Rough figures, taken from calculations and perturbed at random

Task: estimate the approximate r2SCAN result for interstitial bromine (Brᵢ) diffusion in aluminum arsenide AlAs (charge state +1).
Answer: migration barrier (in all three dimensions) 1.38 eV

Task: estimate the approximate r2SCAN result for In migration by the vacancy mechanism in Ir (space group Fm-3m) (fcc, on Ir's site, paired with a vacancy of Ir).
Answer: migration barrier (in all three dimensions) 2.7 eV